| compound | method | remark | electron injection barrier [eV] |
|---|---|---|---|
| cubic Ir₃Ge₇(110) on orthorhombic GeAsSe(001) | ML-r²SCAN+rVV10 with HSE06 band edges | this method failed a lab check | 0.90 |